Approximate values from a learned model for real and hypothetical materials (not first-principles results).

We ran ML-HSE06 with spin–orbit coupling on the junction between ZnMgS (Zn fraction 0.75) and Hg0.125Zn0.875S0.25Se0.75 on a (001) GaAs substrate (remark: this method failed a lab check) and found that its Ec(Hg0.125Zn0.875S0.25Se0.75) - Ec(Zn0.75Mg0.25S) is -0.55 eV.
We ran ML-HSE06 with spin–orbit coupling on the junction between Al0.375Ga0.625As0.6875P0.3125 and ZnS0.375Se0.3125Te0.3125 on a (001) GaAs substrate (remark: this method failed a lab check) and found that its Ec(ZnS0.375Se0.3125Te0.3125) - Ec(Al0.375Ga0.625As0.6875P0.3125) is -0.16 eV.
We ran ML-HSE06 with spin–orbit coupling on the junction between In0.125Ga0.875As0.3125Sb0.6875 and In0.8125Ga0.1875As0.4375Sb0.5625 on a (001) GaSb substrate (remark: this method failed a lab check) and found that its Ec(In0.8125Ga0.1875As0.4375Sb0.5625) - Ec(In0.125Ga0.875As0.3125Sb0.6875) is -0.19 eV.
We ran ML-HSE06 with spin–orbit coupling on the junction between CdMgS (Cd fraction 0.3125) and SiGe (Ge fraction 0.25) on a (001) Si0.78125Ge0.21875 substrate (remark: this method failed a lab check) and found that its Ec(Si0.75Ge0.25) - Ec(Cd0.3125Mg0.6875S) is -0.16 eV.